A machine-learned model estimated all of the following values to approximate the stated functional; they are not calculations or measurements. Some random noise has been added.

With exchange and correlation described by estimated r2SCAN, the relaxed film-substrate work of separation for Pb-terminated lead titanate (100) coated with niobium(110), with 10.7 atoms/nm² of Zr at the boundary (remark: not checked against measurements) is about 2.4 J/m2.
With exchange and correlation described by estimated HSE06, the binding energy of the complex (neutral pair from neutral constituents, > 0 is attractive) for Ge on Si's site next to Sb on Si's site in diamond cubic Si (Fd-3m) is 0.4 eV.
Entry for a nearest-neighbor Re_B–In_B pair in boron nitride (BN) (F-43m): estimated HSE06 binding energy (positive if they attract) (between neutral defects) = 0.5 eV.
As for H on O's site next to interstitial Hf in HfZrO4 (Pc, an ordered alloy), the pair binding energy (neutral defects, > 0 is attractive) with estimated HSE06 comes out at 1.0 eV.
For reference, the estimated HSE06 Eb for neutral pair from neutral constituents (energy cost of separating the pair) for a Ti_i-Ta_i pair in Si-I is about 0.7 eV.
The complex binding energy (neutral defects, energy released on pairing) for a Br–Co defect pair (Br_C–Co_i) in 4H-SiC, according to estimated HSE06, is 0.69 eV.
Applied to copper(111)/lithium niobate (11-20) with 2.4 Cl atoms per square nanometre between film and substrate (remark: this method failed a lab check: a work of adhesion's change between two substrates), estimated r²SCAN+rVV10 gives the relaxed separation energy per unit area as 0.8 J/m2.
